Machine-learning estimates, not calculations

[ML-predicted r2SCAN+rVV10] TaNi2(110)/ThSe2(001) (remark: this method failed a lab check: work of separation): work per unit area to separate the interface into two free surfaces = 2.14 J/m2